Machine-learning estimates, not calculations

Fm-3m Pt(110) on I41/amd TiO2(112) | estimated r2SCAN+rVV10 (remark: this method failed a lab check: work of separation) | work of separation: 1.2 J/m²
I4/mmm TiAl3(112) on Fd-3m HfMo2(110) | estimated r2SCAN+rVV10 | work of separation: 3.9 J/m²
cubic Ag(100)/rhombohedral CdCN2(01-12) interface | estimated r2SCAN+rVV10 (remark: this method failed a lab check: work of separation) | work of separation: 0.8 J/m²
Pt3Sn(111) coating on HfO2(210) (polar orthorhombic hafnia structure) | estimated r2SCAN+rVV10 (remark: this method failed a lab check: a work of adhesion's change between two substrates) | work of separation: 1.3 J/m²
Im-3m W(111) on Fd-3m ZrMo2(100) | estimated r2SCAN+rVV10 | work of separation: 5.4 J/m²
cubic NiMnSb(110)/cubic YPd3(110) interface | estimated r2SCAN+rVV10 | work of separation: 3.2 J/m²
cubic YPd3(100)/tetragonal Cu2CdSiTe4(001) interface | estimated r2SCAN+rVV10 (remark: this method failed a lab check: work of separation) | work of separation: 1.7 J/m²
tetragonal Ga2AsP(112) [zincblende (110)]/monoclinic Cu2GeSe3(010) interface | estimated r2SCAN+rVV10 | work of separation: 1.5 J/m²
P6/mmm ScB2(10-11) on P21/m Ir4Si5(001) | estimated r2SCAN+rVV10 | work of separation: 3.2 J/m²
hexagonal Zr5Ge3(0001)/trigonal Ge2As2Te5(0001) interface | estimated r2SCAN+rVV10 (remark: this method failed a lab check: work of separation) | work of separation: 2.5 J/m²
orthorhombic Cu2GeTe3(010)/tetragonal Ni2B(211) interface | estimated r2SCAN+rVV10 | work of separation: 1.8 J/m²
Fm-3m Cu(100) on R-3m Sr2NBr(0001) | estimated r2SCAN+rVV10 (remark: this method failed a lab check: work of separation) | work of separation: 0.4 J/m²
trigonal Ti2O(10-10)/monoclinic GdTaO4(001) interface | estimated r2SCAN+rVV10 (remark: this method failed a lab check: work of separation) | work of separation: 2.7 J/m²
hexagonal Be(10-11)/cubic Mo(110) interface | estimated r2SCAN+rVV10 | work of separation: 4.7 J/m²
trigonal HfTe2(0001)/tetragonal BaSrTi2O6(110) [perovskite (100)] interface | estimated r2SCAN+rVV10 (remark: this method failed a lab check: work of separation) | work of separation: 0.5 J/m²
I4/mmm Pt2Si(101) on P4/n SrBr2(100) | estimated r2SCAN+rVV10 (remark: this method failed a lab check: work of separation) | work of separation: 0.8 J/m²
cubic V3Ge(100)/trigonal GeO2(10-11) interface | estimated r2SCAN+rVV10 (remark: this method failed a lab check: work of separation) | work of separation: 2.9 J/m²
cubic Ti3AlN(100)/cubic Nb3Te(100) interface | estimated r2SCAN+rVV10 | work of separation: 3.1 J/m²
hexagonal Os(0001)/tetragonal MoSi2(110) interface | estimated r2SCAN+rVV10 | work of separation: 5.1 J/m²
F-43m ZnSe(110) on R-3m KLaTe2(10-14) | estimated r2SCAN+rVV10 | work of separation: 0.3 J/m²
cubic V(110)/orthorhombic SiSe2(010) interface | estimated r2SCAN+rVV10 (remark: this method failed a lab check: work of separation) | work of separation: 2.6 J/m²
hexagonal Cd(10-10)/cubic ZrMo2(110) interface | estimated r2SCAN+rVV10 | work of separation: 2.8 J/m²
orthorhombic Cu2SnTe3(010)/cubic Ag(110) interface | estimated r2SCAN+rVV10 | work of separation: 1 J/m²
cubic PdAs2(110)/cubic Y2C3(110) interface | estimated r2SCAN+rVV10 | work of separation: 2.4 J/m²